Machine-learning estimates, not calculations

crystal & method & remark & work of separation [J/m²] \\
\hline
Fm-3m ScSb(100) on P-6m2 WC(10-10) & surrogate r2SCAN+rVV10 & - & 1.85 \\
PbBi2S4 (001) [Pnma] covered by AgCl (100) [Fm-3m] & surrogate r2SCAN+rVV10 & - & 0.66 \\
NbC (100) [Fm-3m] covered by TiB (101) [Pnma] & surrogate r2SCAN+rVV10 & - & 3.51 \\
Ni3Sn4 (001) [C2/m] covered by YMg (100) [Pm-3m] & surrogate r2SCAN+rVV10 & - & 2.54 \\
ZrH2 (112) [I4/mmm] covered by NiAl (110) [Pm-3m] & surrogate r2SCAN+rVV10 & - & 2.36 \\
MnGa (001) [P4/mmm] covered by BaPd (010) [Cmcm] & surrogate r2SCAN+rVV10 & - & 1.55 \\
Fd-3m HfW2(100) on Fm-3m Pd(110) & surrogate r2SCAN+rVV10 & - & 5.76 \\
CdZnTe2 (100) [P-4m2] [zincblende (110)] covered by Au (100) [Fm-3m] & surrogate r2SCAN+rVV10 & this method failed a lab check: work of separation & 1.08 \\
PbCl2 (001) [Pnma] covered by BaAgP (10-12) [P63/mmc] & surrogate r2SCAN+rVV10 & - & 0.72 \\
Cu(111) on HfSi2(101) (C49 structure) & surrogate r2SCAN+rVV10 & this method has passed no lab check, and failed one on pairs that react & 2.95 \\
ZnGa2O4 (110) [Fd-3m] covered by SrS2 (112) [I4/mcm] & surrogate r2SCAN+rVV10 & - & 1.22 \\
KMgF3 (100) [Pm-3m] covered by Mo2B (211) [I4/mcm] & surrogate r2SCAN+rVV10 & this method failed a lab check: work of separation & 0.69 \\
LaPt2 (100) [Fd-3m] covered by YRh2 (110) [Fd-3m] & surrogate r2SCAN+rVV10 & - & 3.24 \\
Pt3Ge2 (101) [Pnma] covered by Sr3SnO (100) [Pm-3m] & surrogate r2SCAN+rVV10 & - & 1.96 \\
Nb5Te4 (110) [I4/m] covered by MoO2 (10-1) [P21/c] & surrogate r2SCAN+rVV10 & - & 1.05 \\
Pt2Si (112) [I4/mmm] covered by Ru (10-10) [P63/mmc] & surrogate r2SCAN+rVV10 & - & 4.8 \\
Fm-3m CeO2(111) on Pc Ag2ZnSiS4(010) & surrogate r2SCAN+rVV10 & - & 0.77 \\
MoO2 (001) [P42/mnm] covered by RuAl (100) [Pm-3m] & surrogate r2SCAN+rVV10 & - & 3.17 \\
Cu2CdGeTe4 (001) [I-42m] covered by CaS (100) [Fm-3m] & surrogate r2SCAN+rVV10 & - & 0.5 \\
Si (110) [Fd-3m] covered by Rb2HgO2 (110) [I4/mmm] & surrogate r2SCAN+rVV10 & - & 1.77 \\
MgAg (110) [Pm-3m] covered by Ru (10-11) [P63/mmc] & surrogate r2SCAN+rVV10 & - & 3.22 \\
ZrMo2 (111) [Fd-3m] covered by PdSb2 (111) [Pa-3] & surrogate r2SCAN+rVV10 & - & 4.06 \\
P42/mnm MoO2(101) on P3121 BaZnO2(0001) & surrogate r2SCAN+rVV10 & this method failed a lab check: work of separation & 1.66 \\
BaGeF6 (10-10) [R-3m] covered by GdSb (100) [Fm-3m] & surrogate r2SCAN+rVV10 & this method failed a lab check: work of separation & 0.66 \\
P63/mmc BN(0001) on F-43m AlP(110) & surrogate r2SCAN+rVV10 & - & 0.26 \\
InNbO4 (010) [P2/c] covered by NaI (100) [Fm-3m] & surrogate r2SCAN+rVV10 & - & 0.38 \\
P6/mmm BaAg5(0001) on P6/mmm ThNi2(0001) & surrogate r2SCAN+rVV10 & - & 2.59 \\
Pd (111) coating on Al-terminated Ti2AlN (0001) & surrogate r2SCAN+rVV10 & this method has passed no lab check, and failed one on pairs that react & 4.63 \\
LaLuO3 (100) [Pnma] covered by Ge (110) [Fd-3m] & surrogate r2SCAN+rVV10 & - & 1.43 \\
RuO2 (110) [P42/mnm] covered by HfRu (110) [Pm-3m] & surrogate r2SCAN+rVV10 & - & 4.33 \\
Fm-3m ScSb(100) on Pmmm KAuO2(010) & surrogate r2SCAN+rVV10 & this method failed a lab check: work of separation & 0.25 \\
MoTe2 (0001) [P63/mmc] covered by ScSi (010) [Cmcm] & surrogate r2SCAN+rVV10 & this method failed a lab check: work of separation & 0.87 \\